Estimates from a network trained on simulations for known or invented materials (not calculations).

Hg0.375Zn0.625S–indium phosphide heterointerface, coherently strained to (001)-oriented AlSb by ML-HSE06 + spin-orbit coupling (remark: this method failed a lab check) -> CBO (second layer − the first layer) 0.32 eV
Pt4Ni4Cu6Co4Zn27 (space group Pmm2), (201) surface plane by ML-DFT-r2SCAN -> WF 4.59 eV
a-Sn–In–Ga–O (18.2 at.% Sn, 14.5 at.% In, 3.6 at.% Ga and 63.6 at.% O) by ML-DFT-r2SCAN (remark: a learned potential made the glass) -> static dielectric constant 15.1
monolayer MoSe2 on Sc(0001) by ML-r2SCAN+rVV10 -> unrelaxed separation energy per unit area 2.19 J m-2
pentaniobium trisilicide on a Ga2AsSb (110) substrate by ML-r2SCAN with HSE06 band edges (remark: this method failed a lab check) -> electron injection barrier 0.06 eV
a-GeTeS (atomic ratio Ge:Te:S = 24:21:55) by ML-r2SCAN+rVV10 (remark: a learned potential made the glass) -> modulus of elasticity in tension 15.2 GPa
La9O9(O3)(O2)4 (space group Cm), Pm on La's site, in the growth that favours it most by ML-r2SCAN with HSE06 band edges (remark: further charges may be stable) -> formation energy ΔEf with the Fermi level at the center of the bandgap -0.05 eV
monolayer SnSe2 on Al(100) by ML-r2SCAN+rVV10 -> unrelaxed separation energy per unit area 5.86 J m-2
a-Ta–Ge–O (24.3 at.% Ta, 5 at.% Ge and 70.7 at.% O) by ML-DFT-r2SCAN (remark: a learned potential made the glass) -> static dielectric constant 16.3
Ni2GeS4 (space group Pbam) by ML-r2SCAN+U and HSE06 -> static dielectric constant ε0 14.0
antimony (0001) deposited on potassium chloride (110) by ML-r2SCAN+rVV10 with HSE06 band edges -> electron injection barrier 3.51 eV
single-layer tin monosulfide on an aluminum (110) electrode by ML-r2SCAN+rVV10 with HSE06 band edges (remark: this method failed a lab check) -> electron injection barrier 0.75 eV
a-Al–La–O (24.4 at.% Al, 15.6 at.% La and 60 at.% O) by ML-r2SCAN+rVV10 (remark: a learned potential made the glass) -> modulus of elasticity in tension 100 GPa
Mo2Pt3Ta4 (space group P-1), (01-3) surface plane by ML-DFT-r2SCAN -> WF 4.69 eV
Sr0.5Pb0.5TiO3–Ba0.5Sr0.5TiO3 heterointerface, coherently strained to (001)-oriented KTaO3 by an ML model of a dielectric-dependent hybrid + spin-orbit coupling (remark: this method failed a lab check) -> VBO (first layer − the second layer) 0.68 eV
Ba2HI3 (space group P21/m), (201) surface by ML-r2SCAN+rVV10 -> surface energy γ 0.30 J m-2
GdGaN2 (space group Pmc21), (010) surface plane by ML-DFT-r2SCAN -> surface energy γ 1.35 J m-2
Pb3Pt3MnO8 (space group P-1) by ML-r2SCAN+U (remark: without LO-TO splitting) -> ω_max(Γ) 635 1/cm
indium arsenide–cadmium telluride heterointerface, coherently strained to (110)-oriented InP by ML-HSE06 + spin-orbit coupling (remark: this method failed a lab check) -> CBO (second layer − the first layer) 0.67 eV
Ni18Ge7Si2 (space group R3m), (11-23) surface plane by ML-DFT-r2SCAN -> WF 4.83 eV
TaHf3C4 (space group Cmmm), neutral missing Hf atom (v_Hf), Hf-rich chemical potentials by ML-DFT-r2SCAN -> formation energy E_f 7.55 eV
Mg4VGaBiS5O3 (space group P1), at 300 K by ML-r2SCAN+rVV10 -> κL (isotopically pure) 4.0 W m⁻¹ K⁻¹
Mg2GaAlO5 (space group Ima2), (100) surface by ML-DFT-r2SCAN -> surface energy γ 1.56 J m-2
Be3Mg2Se5 (space group Pna21) by ML-DFT-r2SCAN -> ion-clamped dielectric constant 5.00
copper (001) deposited on calcium titanate (100) by ML-r2SCAN+rVV10 (remark: this method failed a lab check) -> ideal work of separation (W_sep) 1.05 J m-2
a-Y–Si–Al–O–N (15.4 at.% Y, 11.5 at.% Si, 11.5 at.% Al, 57.9 at.% O and 3.7 at.% N) by an ML model of a learned potential -> density ρ 3.79 g/cm3
SnZnK2 (space group P63/mmc) by ML-r2SCAN+rVV10 -> rigidity modulus 11.5 GPa
MnN2 (space group P-4m2) by ML-DFT-HSE06 -> estimated band gap Eg 0.00 eV
Mn4Ca3Si4 (space group Immm), (121) surface plane by ML-DFT-r2SCAN -> WF 3.59 eV
C24H27NO6 (space group P1), (1-10) surface plane, from the bulk band edges by ML-DFT-HSE06 -> VBM depth below vacuum 5.89 eV
Ni13Al12Si16 (space group Pm-3m), neutral Ni vacancy, Ni-rich by ML-DFT-PBEsol -> formation energy E_f 0.52 eV
bilayer InSb2S4Cl by ML-r2SCAN+rVV10 (remark: this method failed a lab check) -> interfacial work of separation 0.412 J m-2